Estimates, from a fitted model

# ML-estimated mean atomic volume [Å³/atom]; ML-estimated characteristic Debye temperature [K]
H8C3SP3FO = 12.0 252
CrH8C2Cl3O3 = 12.2 271
Rb2KBiBr6 (rubidium potassium bismuth bromide) = 38 127
Ta2As5 (tantalum arsenide) = 18.0 384
HoPtP = 18.4 265
LiTa3N5 (lithium tantalum nitride) = 10.9 436
VP2Bi3O12 = 13.2 333
Sr4Ta2WO12 (strontium tantalum tungsten oxide) = 13.3 387
intermetallic LaTlPt (space group No. 189) = 24 174
LaBa3Sb3O12 = 15.1 388
Sr3Ru4Si4 (strontium ruthenium silicide) = 21 299
Cs5Nb2S4F9 = 24 177
intermetallic BaAlRh = 26 180
Nd3SiMo = 26 213
Ca2AsBr = 28 278
KAu0.9Sm0.1N4O12 = 14.2 211
intermetallic LaCa3 (space group No. 221) = 42 202
FeSr3O4F = 14.6 400
ordered C2Br0.5Cl0.5NO = 16.6 189
Nd2P2PdO7 (space group No. 15) = 13.8 376
DyCrB4 (space group Pbam) = 9.9 810
BaBAgSe3 = 25 181
PbH8C5SNCl3 = 14.0 196
K2H2OsO2F4 = 14.1 241
Mg2Sr2IrO6 (magnesium strontium iridium oxide) = 12.3 415
Rb3MgRhO6 = 16.8 254
V2MnBaNa2O8 = 13.6 392
Au3Fe5 (space group P63/mcm) = 14.3 245
ScAs2H7CNO8 = 10.8 327
H3NiPCO7 = 9.5 497
PbZr0.9Ti0.1O3 = 14.3 343
SmPtF7 = 14.3 222